{"compound": "La2NiGa8", "space_group": "P4/mmm", "method": "ML-r2SCAN meta-GGA", "plasma energy [eV]": 4.8}
{"compound": "β-Al₀.₂₅In₀.₂₅Ga₁.₅O₃/β-AlInₓGa₁₋ₓO₃ (x = 0.25) interface, coherently strained to (010)-oriented β-AlGaO₃", "method": "an ML model of a dielectric-dependent hybrid + spin-orbit coupling", "remark": "this method failed a lab check", "conduction band offset (β-AlIn₀.₂₅Ga₀.₇₅O₃ relative to β-Al₀.₂₅In₀.₂₅Ga₁.₅O₃) [eV]": 0.7}
{"compound": "triclinic C₁₄H₂₆N₄", "space_group": "P1̄", "system": "C/H site exchange, charge: 0", "method": "ML-r2SCAN+rVV10", "site-exchange energy for two neighboring atoms [eV]": 0.8}
{"compound": "monoclinic Sc₂SiTe(111) surface", "space_group": "Pm", "method": "ML-BEEF-vdW, on RPBE's structures", "E_ads(H) from BEEF-vdW [eV]": -0.2}
{"compound": "Ba–Sc–Si–O glass (25.8 at.% Ba, 10.9 at.% Sc, 7 at.% Si and 56.2 at.% O)", "method": "ML-r2SCAN with HSE06's shift", "remark": "a learned potential made the glass; this method failed a lab check", "estimated Tauc gap energy ET [eV]": 4.8}
{"compound": "orthorhombic strontium neodymium gallium oxide (SrNdGaO₄)", "space_group": "Pna2₁", "method": "ML-PBEsol+U", "high-frequency dielectric constant": 4.1}
{"compound": "Cu(111) [Fm3̄m]/In₂O₃(110) [Ia3̄] interface", "method": "ML-r2SCAN+rVV10 with HSE06 band edges", "remark": "this method failed a lab check", "n-type Schottky barrier [eV]": -0.1}
{"compound": "SrZrO3/PbZr0.5Ti0.5O3 on KTaO3(001)", "method": "an ML model of a dielectric-dependent hybrid + spin-orbit coupling", "remark": "this method failed a lab check", "conduction band offset (PbZr₀.₅Ti₀.₅O₃ relative to SrZrO₃) [eV]": -1.3}
{"compound": "tetragonal Na₅Co₂S₄Br", "space_group": "I4mm", "method": "ML-r2SCAN meta-GGA", "remark": "without LO-TO splitting", "highest optical phonon frequency at Γ [cm^-1]": 328}
{"compound": "monoclinic Tb₂HfBeSi₄S₁₄", "space_group": "P2₁/c", "method": "ML-r2SCAN meta-GGA", "CBM effective mass [m₀]": 3}
{"compound": "orthorhombic calcium platinum silicide (Ca₂PtSi₃)", "space_group": "Fmmm", "method": "ML-r2SCAN meta-GGA", "rigidity modulus [GPa]": 50}
{"compound": "tetragonal magnesium palladium sulfide (MgPd₃S₄)", "space_group": "I4/mmm", "method": "ML-r2SCAN meta-GGA", "estimated Eg [eV]": 0.0}
{"compound": "Sc12In7CuRhAu7", "space_group": "Cmmm", "method": "ML-r2SCAN meta-GGA", "formation energy [eV/atom]": -0.7}
{"compound": "GaAsSbSe glass (atomic ratio Ga:As:Sb:Se = 4:25:23:48)", "method": "ML-r2SCAN+rVV10", "remark": "a learned potential made the glass", "mass density ρm [g/cm3]": 5.0}
{"compound": "Ra2MnFe2(PO4)3", "space_group": "C2/c", "method": "ML-r2SCAN+U", "mh* [m₀]": 22}
{"compound": "Au₃Zn on HfO₂", "method": "ML-r2SCAN meta-GGA", "remark": "a learned potential made the glass", "unrelaxed work of separation [J/m2]": 1.0}
{"compound": "ML arsenene contacted by Sn(101)", "method": "ML-r2SCAN+rVV10 with HSE06 band edges", "remark": "this method failed a lab check", "n-type Schottky barrier [eV]": 0.7}
{"compound": "orthorhombic lanthanum cobalt boride (LaCoB)", "space_group": "Cmme", "method": "ML-r2SCAN+rVV10", "estimated Eg [eV]": 0.0}
{"compound": "GaAs0.5625Sb0.4375/AlSb on GaAs(001)", "method": "ML-HSE06 + spin-orbit coupling", "remark": "this method failed a lab check", "valence band offset (GaAs₀.₅₆₂₅Sb₀.₄₃₇₅ relative to AlSb) [eV]": -0.1}
{"compound": "amorphous Si66La34 oxynitride with 9% N", "method": "an ML model of a learned potential", "ρ_mass [g/cm3]": 3.9}
{"compound": "tetragonal AgGe₂AlTe₄", "space_group": "I4̄2m", "method": "ML-r2SCAN, quasi-harmonic to first order", "average linear CTE at room temperature (r2SCAN) [×10⁻⁶ K⁻¹]": 11}
{"compound": "triclinic calcium lanthanum ruthenium oxide (Ca₂LaRuO₆)", "space_group": "P1̄", "method": "ML-r2SCAN meta-GGA", "mh* [m₀]": 5}
{"compound": "Al–Ba–P–O glass (26.3 at.% Al, 10.1 at.% Ba, 4 at.% P and 59.6 at.% O)", "method": "ML-r2SCAN meta-GGA", "remark": "a learned potential made the glass", "static dielectric constant": 9}
{"compound": "orthorhombic zinc aluminum chromium oxide (ZnAlCrO₄)", "space_group": "Imma", "method": "ML-r2SCAN+U", "mh* [m₀]": 3}